# Values estimated by a neural network for real and hypothetical materials

crystal & method & remark & Schottky barrier to the conduction band [eV] \\
\hline
interface between Sr5Ge3 and AlN (000-1) & ML-r2SCAN with HSE06 band edges & this method failed a lab check & 3.39 \\
interface between Hf2Au and Si (111), with Zn segregation & ML-r2SCAN with HSE06 band edges & this method failed a lab check & 0.40 \\
interface between HfNi2Ga and GaP (001) & ML-r2SCAN with HSE06 band edges & this method failed a lab check & 1.06 \\
Zr2Rh on N-terminated diamond(110) & ML-r2SCAN with HSE06 band edges & this method failed a lab check & 2.82 \\
interface between TiIr3 and Si (111) & ML-r2SCAN with HSE06 band edges & this method failed a lab check & 0.62 \\
interface between Pd2Ga and AlGaAs2 (001) & ML-r2SCAN with HSE06 band edges & this method failed a lab check & 1.03 \\
interface between YPt2 and β-Ga2O3 (001) & ML-r2SCAN with HSE06 band edges & this method failed a lab check & 0.11 \\
MoIr3 on BeTe(110) & ML-r2SCAN with HSE06 band edges & this method failed a lab check & 1.70 \\
HfGe on InAlP2(001) & ML-r2SCAN with HSE06 band edges & this method failed a lab check & 1.04 \\
interface between Nb and β-Ga2O3 (100) & ML-r2SCAN with HSE06 band edges & this method failed a lab check & 0.23 \\
interface between Cu2Sb and Si (111), with In segregation & ML-r2SCAN with HSE06 band edges & this method failed a lab check & 0.59 \\
interface between Er5Si3 and Si (001), with Al segregation & ML-r2SCAN with HSE06 band edges & this method failed a lab check; 4f levels left out & 0.24 \\
interface between PtSn2 and SiGe (110) & ML-r2SCAN with HSE06 band edges & this method failed a lab check & 0.83 \\
TiRu on Cd2SeTe(001) & ML-r2SCAN with HSE06 band edges & this method failed a lab check & 0.04 \\
interface between ZrTe3 and 6H-SiC (000-1) & ML-r2SCAN with HSE06 band edges & this method failed a lab check & 1.48 \\
interface between TiSi2 and AlN (0001) & ML-r2SCAN with HSE06 band edges & this method failed a lab check & 2.68 \\
interface between MgIn and AlGaN2 (0001) & ML-r2SCAN with HSE06 band edges & this method failed a lab check & 1.89 \\
interface between RhIn and β-Ga2O3 (001) & ML-r2SCAN with HSE06 band edges & this method failed a lab check & 0.95 \\
interface between ZrH and 6H-SiC (000-1) & ML-r2SCAN with HSE06 band edges & this method failed a lab check & 1.26 \\
interface between Ca2In and ZnO (10-10) & ML-r2SCAN with HSE06 band edges & this method failed a lab check & -0.13 \\
MgPd on GaP(001) & ML-r2SCAN with HSE06 band edges & this method failed a lab check & 1.17 \\
Au3Cu on Si(111), with segregated Ga & ML-r2SCAN with HSE06 band edges & this method failed a lab check & 0.75 \\
interface between RhO2 and Ge (001) & ML-r2SCAN with HSE06 band edges & this method failed a lab check & 0.58 \\
interface between TaS2 and GaAs (001) & ML-r2SCAN with HSE06 band edges & this method failed a lab check & 0.77 \\
interface between Mg2Er and GaN (000-1) & ML-r2SCAN with HSE06 band edges & this method failed a lab check; 4f levels left out & 0.34 \\
interface between Nb3Au2 and Ge (110) & ML-r2SCAN with HSE06 band edges & this method failed a lab check & 0.57 \\
interface between AuCu and ZnO (10-10) & ML-r2SCAN with HSE06 band edges & this method failed a lab check & 0.38 \\
TaRu on SiGe(110) & ML-r2SCAN with HSE06 band edges & this method failed a lab check & 0.73 \\
interface between ZrAs and β-Ga2O3 (010) & ML-r2SCAN with HSE06 band edges & this method failed a lab check & 0.10 \\
interface between HfB2 and Si (110) & ML-r2SCAN with HSE06 band edges & this method failed a lab check & 0.44 \\
interface between Zr5Pb3 and GaN (10-10) & ML-r2SCAN with HSE06 band edges & this method failed a lab check & 0.63 \\
interface between Ta2B and SiGe (001) & ML-r2SCAN with HSE06 band edges & this method failed a lab check & 0.56 \\